These calculated values have been blurred a little, so none is exact

Formula & Symmetry & Case & Method & Remark & Result \\
\hline
4H-SiC & P63mc & N occupying one C site next to C occupying one Si site & approximate HSE06 & - & binding energy for C_Si(0) + N_C(+1) + 2 e⁻ → C_Si–N_C(-1) 1.77 eV \\
HfZrO4 & Pc & La-on-Hf substitution directly beside substitutional Mg on the Hf site, an ordered alloy & approximate HSE06 & the host may rearrange around Mg_Hf(0) & E_B (neutral) 1.41 eV \\
monoclinic HfO2 & P21/c & La at a site normally held by Hf next to the Sn-on-Hf substitution & approximate HSE06 & - & neutral binding energy 0.17 eV \\
silicon & - & complex of the Al_Si substitutional defect and the C-on-Si substitution at nearest-neighbour separation & approximate HSE06 & - & binding energy of the -1 complex 0.57 eV \\
bixbyite In2O3 & - & N on O's site next to Zr on In's site & approximate HSE06 & N_O–Zr_In(+5) may not be converged & binding energy (positive if they attract) (N_O(+4) + Zr_In(+1) → N_O–Zr_In(+5)) -1.66 eV \\
wurtzite AlN & - & nearest-neighbor pair of a Ca_Al substitution and boron at an aluminum site & approximate HSE06 & - & complex binding energy, B_Al(0) + Ca_Al(-1) → B_Al–Ca_Al(-1) 0.27 eV \\
diamond & - & Be on C's site next to interstitial H & approximate HSE06 & - & neutral binding energy 4.02 eV \\
wurtzite GaN & - & nearest-neighbor pair of a Sc_Ga substitution and C replacing a N atom & approximate HSE06 & the host may rearrange around C_N(+3) & binding energy (attraction positive) for C_N(+3) + Sc_Ga(0) → C_N–Sc_Ga(+3) 0.44 eV \\
zircon-type HfSiO4 & - & P at a site normally held by Si immediately neighbouring a single H interstitial & approximate HSE06 & some electrons of P_Si–H_i(-4) may be the host's own; some electrons of P_Si(-3) may be the host's own & charge-conserving binding energy for P_Si(-3) + H_i(-1) → P_Si–H_i(-4) -0.29 eV \\
α-Ge & - & Bi_Ge substitutional defect paired with the Bi-on-Ge substitution at nearest-neighbour distance & approximate HSE06 & - & binding energy evaluated at the valence band's top -0.36 eV \\
α-quartz SiO2 & - & As substituting for Si with S at a site normally held by O as its nearest neighbour & approximate HSE06 & - & binding energy, neutral complex from neutral partners 1.03 eV \\
zinc-blende SiGe & - & B_Ge-Ga_Si pair, an ordered alloy & approximate HSE06 & - & binding energy, neutral complex from neutral partners -0.32 eV \\
beta-Si3N4 & - & one C atom in place of a host N atom as a nearest neighbour of one Ge atom in place of a host Si atom & approximate HSE06 & - & fixed-charge binding energy (q = +1) 0.13 eV \\
α-Al2O3 & - & Hf occupying one Al site as a nearest neighbour of a single Ca atom replacing Al & approximate HSE06 & - & stabilization energy of the pair in Ca_Al(-1) + Hf_Al(-1) → Ca_Al–Hf_Al(-2) 0.59 eV \\
monoclinic ZrO2 & P21/c & interstitial H atom directly beside Sc substituting for Zr & approximate HSE06 & - & binding energy of the pair in charge state -2 -0.05 eV \\
rhombohedral LaAlO3 & - & Ca on La's site next to N on O's site & approximate HSE06 & - & Fermi-level-dependent binding energy at mid-gap -0.3 eV \\
β-Ga2O3 & - & complex of one F atom in place of a host O atom and a single Li atom replacing Ga at nearest-neighbour separation & approximate HSE06 & - & complex binding energy, F_O(+1) + Li_Ga(+1) → F_O–Li_Ga(+2) 0.52 eV \\
wurtzite ZnO & - & F substituting for O paired with a single Cl atom replacing O at nearest-neighbour distance & approximate HSE06 & - & binding energy when E_F lies at mid-gap -0.47 eV \\
bulk 2H-MoS2 & - & P_S-Ta_Mo complex & approximate HSE06 & - & fixed-charge binding energy (q = 0) 0.24 eV \\
sinoite (Si2N2O) & - & O on N's site next to a vacancy of N & approximate HSE06 & v_N can rearrange into a lower defect & binding energy of the complex formed via O_N(0) + v_N(-1) → O_N–v_N(-1) 1.72 eV \\